crystal; space group; case; method; remark; donor level (0/+1) above Ev [eV]
Be2VN3; Cmc21; vacant nitrogen site (Va_{N}); ML-HSE06; further charges may be stable; 1.99
NaSmSe2; R-3m; zirconium replacing samarium (Zr_{Sm}); ML-DD-RSH-CAM; "further charges may be stable; 4f levels left out"; 2.47
InCa2Si3O8(OH); P-1; vacant hydrogen site (Vac_{H}); ML-HSE06; further charges may be stable; 0.96
CaAlTaO5; C2/c; F on O's site; ML-r2SCAN with HSE06 band edges; further charges may be stable; 4.84